These calculated values have been blurred a little, so none is exact.

Approximate DFT-HSE06 | the H-Mg pair (Hᵢ–Mg_B) in cubic boron nitride (BN) (No. 216) | pair binding energy for neutral defects (energy released on pairing) | about 5.61 eV
For the valence band discontinuity ΔEv (positive if higher in Bi₂Te₂Se) of 1L-zirconium nitride iodide/1L-Bi₂Te₂Se (remark: this method failed a lab check: barrier for holes), approximate r²SCAN+rVV10 with HSE06 band edges yields about -0.29 eV.
The short answer is that the approximate DFT-r2SCAN impurity segregation energy (interface minus bulk GaN) for AlN on GaN(0001) with Cl incorporated interstitially at the interface (2.85×10¹⁴ atoms/cm²) is about -0.22 eV.
In the approximate DFT-r2SCAN description of the vacancy-Al pair (V_O–Al_Sc) in cubic scandium(III) oxide, the ΔE relative to the closest pair (lowest found, q = +2, d = 4.18 Å) is about 1.08 eV.
The entry for the N-Li pair (N_Se–Li_Zn) in zinc blende ZnSe records the approximate DFT-HSE06 pair binding energy for neutral defects (energy released on pairing) as about 0.5 eV.
Note on the boron dopant replacing silicon at site 1 of atomic plane 3 (coordinated by 4 Si) at the interface between silicon and amorphous Hf₀.₅₀Si₀.₅₀, sample 1: ΔE_seg (bulk reference) with approximate r²SCAN (VASP, relaxed, spin orbit: False) is about -0.6 eV.
The entry for a Pnma antimony trisulfide (100)/I4₁/a calcium tungstate (001) stack records the approximate r²SCAN+rVV10 with HSE06 band edges conduction band discontinuity ΔEc (positive if higher in Sb₂S₃) as -1.53 eV.
Estimated E_f^vac for Ta-vacancy-assisted migration of Ta-site Co in cubic elemental tantalum (Ta) (No. 229, bcc) (approximate DFT-r2SCAN): about 2.73 eV.
Next is Au-vacancy-assisted migration of Au-site Ag in cubic gold (Au) (No. 225, fcc), where approximate DFT-r2SCAN puts the peak energy of the highest guest-atom jump at about 1.0 eV.
In approximate DFT-r2SCAN, the intergranular segregation free energy associated with As dissolved in Co (hcp) at 650 K is about -0.02 eV.
